Zn3Pd4Sr2Sb (P-4m2) was studied in ML-r2SCAN, where its predicted band gap with spin-orbit coupling equals 0.00 eV.

Within ML-HSE06, RuBiS (P21/c) is found to have a birefringence of 0.412.

TbSnRhO6 (P42nm) was studied in ML-r2SCAN+U, where its elastic constant (C11) equals 230 GPa.

Mo3Ag5AlO11 (P-3m1) was studied in ML-r2SCAN, where its transverse sound speed equals 2.26 km/s.

Au3PdY4 (Pmm2) was studied in ML-r2SCAN, where its interband ε2 (1.25 eV) equals 27.5.

Within ML-r2SCAN, Ti8CrBiC8 (P63/mmc) is found to have an absorption of a small sphere in water (700 to 1350 nm) of 5.32 μm²/μm³.

Within ML-r2SCAN, BiMnOTe2 (C2/m) is found to have a cohesive energy with spin-orbit coupling of 3.09 eV/atom.

Within ML-r2SCAN, Pd6OsIrCu3Y13 (R-3m) is found to have a wavelength (dip in reflectance) of 413 nm.

Within ML-r2SCAN, SrZn13Cr7Ni14Au7 (Amm2) is found to have an interband ε2 (1 eV) of 44.1.

CrCs3O3F3 (R3) was studied in ML-r2SCAN shifted to the HSE06 gap, where its birefringence at long wavelengths equals 0.053.

Within ML-HSE06, F substituting for O (F_O) in BiYO4 (P2/c) (remark: further charges may be stable) is found to have a transition level below conduction band (+1/0) of 0.04 eV.

Within ML-r2SCAN+rVV10, SbCu3O8Se2I (Pmmn) is found to have a distance to the next conduction band of its spin of 0.02 eV.